Estimated by a model fitted to DFT

With ML-HSE06 hybrid DFT, we obtain for a titanium–hydrogen defect pair (Ti_Al–H_i) in w-AlN a complex binding energy (Ti_Al^{+1} + H_i^{-1} ⇌ (Ti_Al–H_i)^{0}, energy cost of separating the pair) of 1.43 eV.

With ML-predicted HSE06 hybrid DFT, we obtain for a nitrogen–fluorine defect pair (N_F–F_i) in cubic CaF2 (remark: shallow levels aren't counted) a (+3/+2) level's depth below the conduction band minimum of 8.68 eV.

Calculations on a sodium–zinc defect pair (Na_Si–Zn_Si) in beta-Si3N4 in P63/m with ML-predicted HSE06 hybrid DFT (remark: shallow levels aren't counted) yield a (-1/-2) level relative to the valence band maximum of 1.61 eV.

Calculations on Hf migration by the vacancy mechanism in SiC in P63mc (4H, on Si's site, paired with a vacancy of Si, charge -2) with ML-estimated r2SCAN meta-GGA yield a migration barrier of 3.82 eV.

Calculations on an yttrium–nickel defect pair (Y_Zr–Ni_i) in zircon (ZrSiO4) with ML-estimated HSE06 hybrid DFT (remark: shallow levels aren't counted) yield a (+1/0) level relative to the valence band maximum of 2.89 eV.

Calculations on oxygen-vacancy-assisted migration of oxygen-site phosphorus in polar orthorhombic HfO2 (q=-1) with surrogate r2SCAN meta-GGA yield a migration barrier of 2.78 eV.

With ML-HSE06 hybrid DFT, we obtain for an aluminum–gold defect pair (Al_Si–Au_Si) in diamond cubic Si a complex binding energy (Al_Si^{-1} + Au_Si^{-1} ⇌ (Al_Si–Au_Si)^{-2}, energy cost of separating the pair) of 0.31 eV.

With surrogate HSE06 hybrid DFT, we obtain for Hf on Ga's site next to Li on Ga's site in wurtzite GaN in P63mc a complex binding energy (Hf_Ga^{+1} + Li_Ga^{0} ⇌ (Hf_Ga–Li_Ga)^{+1}, energy cost of separating the pair) of 0.29 eV.